# Predictions of a model fitted to DFT for known or invented materials

We ran ML-r²SCAN+rVV10 on C3H10Br2Si2Pd (P-1) and found that its electron band mass is 1.92 mₑ.